Estimated by a model fitted to DFT

| formula | symmetry | system | functional | remark | result |
|---|---|---|---|---|---|
| monoclinic HfO2 | P2_1/c | B–Lu complex (B_{Hf}–Lu_{Hf}) | ML-HSE06 hybrid DFT | - | E_bind (neutral pair from neutral constituents, energy released on pairing) 1.39 eV |
| wurtzite AlN | P63mc | C on N's site next to P on N's site | ML-HSE06 hybrid DFT | - | E_bind (C_{N}^{+} + P_{N}^{2+} -> (C_{N}-P_{N})^{3+}, energy released on pairing) 1.6 eV |
| cubic ZnS | - | Cl–Cl complex (Cl_{S}–Cl_{S}) | ML-estimated HSE06 hybrid DFT | shallow levels aren't counted | transition level (2+/0) above Ev 3.22 eV |
| ceria (CeO2) | Fm-3m | Al–F complex (Al_{Ce}–F_{i}) | ML-HSE06 hybrid DFT | shallow levels aren't counted | transition level (0/2-) below Ec 2.03 eV |
| beta-Ga2O3 | C2/m | vacancy of O next to interstitial Co | surrogate HSE06 hybrid DFT | - | E_bind (Fermi level at the host's own trapped hole's level, energy released on pairing) -1.26 eV |
| zinc-blende BN | - | Ag–C complex (Ag_{B}–C_{B}) | estimated HSE06 hybrid DFT | - | E_bind (neutral pair from neutral constituents, energy released on pairing) 5.21 eV |
| θ-Al2O3 | - | Ag_{i} migration, q = 0 | ML-r2SCAN meta-GGA | - | migration barrier 0.18 eV |
| Ge | - | Ga–Fe complex (Ga_{Ge}–Fe_{i}) | ML-HSE06 hybrid DFT | - | E_bind (neutral pair from neutral constituents, energy released on pairing) 0.95 eV |
| cubic Y2O3 | - | Be–Lu complex (Be_{Y}–Lu_{Y}) | estimated HSE06 hybrid DFT | - | E_bind (neutral pair from neutral constituents, energy released on pairing) 0.15 eV |
| Si | - | defect pair of the Cl interstitial and the vanadium interstitial | surrogate HSE06 hybrid DFT | - | E_bind (Cl_{i}^{+} + vanadium_{i}^{0} -> (Cl_{i}-vanadium_{i})^{+}, energy released on pairing) 1.07 eV |
| 4H-SiC | - | As–S complex (As_{Si}–S_{C}) | ML-HSE06 hybrid DFT | shallow levels aren't counted | triple donor level (3+/2+) above Ev 1.29 eV |
| Cu2O | Pn-3m | Ca on Cu's site next to Mo on Cu's site | estimated HSE06 hybrid DFT | shallow levels aren't counted | donor level (+/0) above Ev 1.63 eV |
| 2H-WSe2 | - | vacancy–Ni complex (V_{Se}–Ni_{i}) | ML-estimated HSE06 hybrid DFT | - | E_bind (V_{Se}^{0} + Ni_{i}^{0} -> (V_{Se}-Ni_{i})^{0}, energy released on pairing) 1.15 eV |
| α-quartz SiO2 | P3_221 | B–O complex (B_{Si}–O_{i}) | surrogate HSE06 hybrid DFT | - | E_bind (B_{Si}^{0} + O_{i}^{0} -> (B_{Si}-O_{i})^{0}, energy released on pairing) 1.99 eV |
| rhombohedral LaAlO3 | R-3c | Ga on La's site next to a vacancy of Al | estimated HSE06 hybrid DFT | - | E_bind (Ga_{La}^{0} + V_{Al}^{+} -> (Ga_{La}-V_{Al})^{+}, energy released on pairing) 0.73 eV |
| monoclinic hafnium zirconium oxide HfZrO4 | Pc | B–Si complex (B_{Zr}–Si_{Hf}), ordered arrangement of the alloy atoms | surrogate HSE06 hybrid DFT | - | E_bind (neutral pair from neutral constituents, energy released on pairing) 0.87 eV |
| gallium nitride GaN | - | B–Cl complex (B_{Ga}–Cl_{N}) | ML-HSE06 hybrid DFT | - | E_bind (B_{Ga}^{0} + Cl_{N}^{0} -> (B_{Ga}-Cl_{N})^{0}, energy released on pairing) 1.26 eV |
| tetragonal ZrO2 | - | V_{Zr}-mediated Sb_{Zr} diffusion, q = -3 | ML-estimated r2SCAN meta-GGA | - | migration barrier 3.24 eV |
| hexagonal La2O3 | P-3m1 | Mo on La's site next to W on La's site | ML-HSE06 hybrid DFT | shallow levels aren't counted | acceptor level (0/-) above Ev 4.32 eV |
| wurtzite BeO | P6_3mc | N–Zn complex (N_{O}–Zn_{Be}) | ML-estimated HSE06 hybrid DFT | - | E_bind (N_{O}^{+} + Zn_{Be}^{0} -> (N_{O}-Zn_{Be})^{+}, energy released on pairing) 0.7 eV |
| 2H-MoS2 | - | Sn–F complex (Sn_{Mo}–F_{i}) | ML-estimated HSE06 hybrid DFT | - | E_bind (EF at the CBM, energy released on pairing) -0.66 eV |
| monoclinic indium gallium zinc oxide InGaZnO4 | P2/m | Ag–Sb complex (Ag_{Zn}–Sb_{Zn}), ordered arrangement of the alloy atoms | surrogate HSE06 hybrid DFT | - | E_bind (Ag_{Zn}^{0} + Sb_{Zn}^{3+} -> (Ag_{Zn}-Sb_{Zn})^{3+}, energy released on pairing) 0.17 eV |
| ZnO | P63mc | Zr migration by the vacancy mechanism, wurtzite, on Zn's site, paired with a vacancy of Zn, charge -2 | ML-r2SCAN meta-GGA | - | migration barrier 1.37 eV |
| cubic BAs | F-43m | Si on B's site next to Zr on B's site | ML-HSE06 hybrid DFT | - | E_bind (Si_{B}^{+} + Zr_{B}^{+} -> (Si_{B}-Zr_{B})^{2+}, energy released on pairing) -0.38 eV |